Estimates, from a fitted model

For each compound: ML-estimated band gap [eV]; ML-estimated formation enthalpy [eV/atom]; ML-estimated Debye temperature [K]; ML-estimated volume per atom V₀ [Å³]
MgCsSb 1.0, -0.69, 184, 36.0
Rb0.9Cs0.1BC3F5 6.1, -1.84, 194, 15.08
Fm-3m Na0.2Cs0.8F 9.5, -2.88, 190, 23.9
Tm(HS)3 3.3, -0.96, 286, 15.15
TlI0.75Cl0.25 2.7, -0.74, 111, 36.0
Ga0.8B0.2N 3.9, -0.76, 677, 10.37
NbO0.3S2.7 1.1, -1.04, 274, 20.3
EuIn2Cu2BrO6 1.8, -1.81, 322, 14.12
Li8SiSe6 3.3, -1.27, 290, 19.50
SbSeCl 2.0, -0.56, 165, 26.8
Ta3Cl8 1.2, -1.44, 190, 22.9
Fd-3m O0.56Sn0.44 2.3, -1.63, 295, 16.55
Rb2Sn2HgS6 2.5, -0.79, 167, 28.6
ScAuSe 0.56, -1.16, 225, 20.8
KNb3Mo2O12 1.9, -2.54, 421, 13.62
P63 Tb6Cd(SnS7)2 2.2, -1.73, 274, 22.1
ZrH4N2O 3.9, -1.01, 432, 9.00
SrHfTl2Se4 1.4, -1.30, 164, 28.4
Cmc21 TlPSO2 3.4, -1.49, 181, 20.0
AlSnAsS4 2.0, -0.67, 235, 24.3
Pnma NaGaTe1.98W0.02O6 4.2, -1.58, 310, 14.23
Al7Sb3As3.6P0.4 1.7, -0.44, 342, 25.0
ordered Cd0.75Zn0.25Te 1.6, -0.52, 173, 31.9
F-43m Cd0.96Hg0.04Te 1.3, -0.49, 157, 33.3